# Machine-learning estimates (not first-principles results)

[ML-r2SCAN+U] RaSeAtO₆ in P312: electron eff. mass (ab plane) = 1.68 m₀
[ML-DFT (r2SCAN)] Rb₃LuAs₂O₈ in P3̄m1: electron eff. mass (ab plane) = 0.44 m₀
[ML-r2SCAN+U] Na6SnS4 in P63mc: electron eff. mass (ab plane) = 0.80 m₀
[ML-r2SCAN+U] PFeTeO₆ in P4₂nm: electron eff. mass (ab plane) = 4.7 m₀
[ML-r2SCAN+rVV10] K2Ba6Sb5HO in I4/mcm: electron eff. mass (ab plane) = 1.38 m₀
[ML-DFT (r2SCAN)] CsBe₄As₃ in P4/mmm: electron eff. mass (ab plane) = 0.260 m₀
[ML-DFT (r2SCAN)] MgCuSO₄ in I4̄: electron eff. mass (ab plane) = 6.4 m₀
[ML-DFT (r2SCAN)] Rb2SrMo2O8 in R-3m: electron eff. mass (ab plane) = 2.9 m₀